Surrogate-model predictions

When cubic Pd3Sn(111)/rhombohedral SnSb2Te4(0001) is calculated with estimated r2SCAN+rVV10 (remark: this method failed a lab check: work of separation), the work of interfacial separation is 1.1 J/m^2. We ran estimated r2SCAN+rVV10 on monoclinic MoO2(010)/trigonal Sc2C(0001) and found that its work of interfacial separation is 3.9 J/m^2. We ran estimated r2SCAN+rVV10 on Sn(100) on CdF2(111) (fluorite structure) (remark: this method failed a lab check: a work of adhesion's change between two substrates) and found that its work of separation (WoS) is 0.5 J/m^2. We ran estimated r2SCAN+rVV10 on cubic MgAu(110)/cubic TaN(100) and found that its work of interfacial separation is 1.7 J/m^2. When orthorhombic V3B4(001)/tetragonal La2O2Te(103) is calculated with estimated r2SCAN+rVV10 (remark: this method failed a lab check: work of separation), the work of interfacial separation is 1.7 J/m^2. When hexagonal Mg(10-11)/C15 PrMg2(100) is calculated with estimated r2SCAN+rVV10, the work of interfacial separation is 1.6 J/m^2. We ran estimated r2SCAN+rVV10 on orthorhombic Pd7Se4(110)/rhombohedral MoS2(0001) (remark: this method failed a lab check: work of separation) and found that its work of interfacial separation is 0.7 J/m^2. When tetragonal V8N(110)/δ-UO3(100) is calculated with estimated r2SCAN+rVV10 (remark: this method failed a lab check: work of separation), the work of interfacial separation is 3.7 J/m^2. When Ir(111) bonded to ilmenite-type MgTiO3(0001) is calculated with estimated r2SCAN+rVV10 (remark: this method failed a lab check: a work of adhesion's change between two substrates), the work of separation (WoS) is 1 J/m^2. We ran estimated r2SCAN+rVV10 on F-43m GaSb(110) on Pnma GdAlO3(100) and found that its work of interfacial separation is 0.5 J/m^2. We ran estimated r2SCAN+rVV10 on P63/mmc Zr(0001) on Pm-3m Ti3AlC(110) and found that its work of interfacial separation is 4.2 J/m^2. When α-Mg3Sb2(0001)/tetragonal AlInP2(100) [zincblende (110)] is calculated with estimated r2SCAN+rVV10, the work of interfacial separation is 1 J/m^2. When Fd-3m MgIn2S4(100) on I-42m Cu2WS4(001) is calculated with estimated r2SCAN+rVV10, the work of interfacial separation is 0.2 J/m^2. We ran estimated r2SCAN+rVV10 on Be(0001) bonded to CuAl2-type W2B(101) (remark: this method has passed no lab check, and failed one on pairs that react) and found that its work of separation (WoS) is 4.6 J/m^2. We ran estimated r2SCAN+rVV10 on cubic Cu3VS4(100)/tetragonal WO3(001) and found that its work of interfacial separation is 0.5 J/m^2. We ran estimated r2SCAN+rVV10 on P63/mmc Zr(10-11) on P63/mcm Sc5Si3(10-10) and found that its work of interfacial separation is 3.2 J/m^2.